Surrogate-model predictions

formula, symmetry, system, method, remark, result
wurtzite GaN, P63mc, missing N atom beside Sr at a Ga site, estimated HSE06, -, complex binding energy for total charge 0 1.68 eV
fluorite CaF2, -, substitutional tungsten on the calcium sublattice next to a zirconium atom occupying a calcium site, ML-HSE06, -, association energy for W_Ca(-2) + Zr_Ca(0) → W_Ca–Zr_Ca(-2) 1.39 eV
zinc-blende SiGe, -, "V_Ge defect adjacent to Au at a site normally held by Si, an ordered alloy", ML-HSE06, -, pair binding energy at total charge -2 1.81 eV
HfO2, -, "mobile interstitial Au carrying total charge 0, polar orthorhombic", ML-r2SCAN, -, migration barrier 1.37 eV
HfZrO4, Pc, "complex of a single Se atom replacing O and substitutional B on the Hf site at nearest-neighbour separation, an ordered alloy", ML-predicted HSE06, -, energy released by the reaction B_Hf(-1) + Se_O(+2) → B_Hf–Se_O(+1) 2.81 eV
InGaZnO4, P2/m, "Be on Ga's site next to F on O's site, an ordered alloy", estimated HSE06, -, "energy lowering upon pairing, Be_Ga(0) + F_O(+1) → Be_Ga–F_O(+1) 0.38 eV"
CdTe, -, "N interstitial in charge state +1, zinc-blende", ML-estimated r2SCAN, -, migration energy 0.89 eV
silicon, -, V_Si-Co_i complex, ML-HSE06, shallow levels aren't counted, "-1/-2 level, VBM-referenced 1.11 eV"